Q: What does ML-r2SCAN+rVV10 give for P63mc ZnS(10-10) [4H polytype] on P42/mnm Bi2MgO6(101) (remark: this method failed a lab check)?
A: The interface separation energy is 1.46 J/m2.

Q: What does ML-r2SCAN give for NaPmTe<sub>2</sub> in P3m1, no. 156 (temperature: 300)?
A: The Tr(κ<sub>L</sub>)/3 of the isotopically pure material at 300 K (BTE, r2SCAN functional) is 1.80 W m-1 K-1.